Surrogate-model predictions

formula; system; method; pair binding energy (Ta_Hf^1+ + vanadium_i^2+ → (Ta_Hf–vanadium_i)^3+, energy cost of separating the pair) [eV]
monoclinic HfO2; tantalum dopant on a hafnium site neighboring a vanadium interstitial defect; surrogate DFT-HSE06; -0.37